These calculated values have been blurred a little, so none is exact.

We report the approximate r2SCAN+rVV10 with HSE06 band edges electron barrier from the lower sheet into the upper for monolayer MoxW1−xS2 (x = 0.5) stacked on monolayer MoSe2 as 0.03 eV.
Within the approximate HSE06 hybrid DFT approximation, the binding energy (positive if they attract) (Fermi level at the host's own trapped hole's level) for a complex of a Hf vacancy defect and F substituting for O in baddeleyite-type HfO2 (remark: the host may rearrange around F_O–v_Hf(+2); a lower state of F_O–v_Hf(+2) may be missing; v_Hf(+1) can rearrange into a lower defect; the host may rearrange around v_Hf(+1); a lower state of v_Hf(+1) may be missing) takes the value about 0.2 eV.
For the migration barrier (within the (0 0 1) plane) of As migration by the interstitial mechanism in MoS2 (P63/mmc, bulk 2H, charge +1, unpaired electrons: 2) (remark: r2SCAN's barrier changed by -0.21 eV from the smaller supercell to the larger, so it may not be converged in the cell's size; If the spin changes on the way, to 0 unpaired electrons, the barrier in r2SCAN could be as low as 0.26 eV; If the spin changes on the way, to 0 unpaired electrons, the barrier in HSE06 could be as low as 0.18 eV), approximate HSE06 hybrid DFT yields 0.22 eV.
Modelling Al hopping between interstitial positions in cuprite Cu2O (q = +1) (remark: The r2SCAN search in the smaller supercell gave a path whose top lies 0.6 eV above this path's highest saddle in that same cell; r2SCAN's barrier changed by +0.35 eV from the smaller supercell to the larger, so it may not be converged in the cell's size; In r2SCAN a form with the displaced host atom further from the guest, or the host further rearranged, lies up to 0.2 eV below the lowest compact form) with approximate r2SCAN meta-GGA, one finds that the migration barrier (in all three dimensions) is 0.53 eV.
In approximate r2SCAN meta-GGA, the segregation energy (from the interior of Ge) associated with Na in an interfacial interstitial site of the Ge-on-Si(110) heterostructure (areal density 0.8 × 10¹⁴ cm⁻²) is 0.03 eV.
In this work, the transition level above valence band (+3/+2) for a complex of N substituting for O and Ca substituting for Y in cubic Y2O3 at the approximate HSE06 hybrid DFT level is about 1.61 eV.
